# A fitted model's guesses for possibly hypothetical materials (not simulated directly)

We ran ML-r2SCAN+rVV10 with HSE06 band edges on the point defect V_S in rhombohedral Tl3SbS3 (R3m, no. 160) (in the growth that favours it most) (remark: further charges may be stable) and found that its formation energy with Fermi level in mid gap is 1.03 eV. We ran ML-r2SCAN on a learned potential's paths on Au vacancy (V_Au) diffusion in monoclinic HgAu2SiSe2S2 (Cm, no. 8) (ion charge: 1, path: the easiest) and found that its migration barrier is 0.64 eV. We ran ML-r2SCAN+rVV10 on cubic Ge4OS3 (100) (Pa-3, no. 205) (from the bulk band edges) and found that its ionization energy is 5.41 eV. We ran ML-r2SCAN+rVV10 on orthorhombic HfNaP (001) (Pnma, no. 62) and found that its work function is 2.78 eV.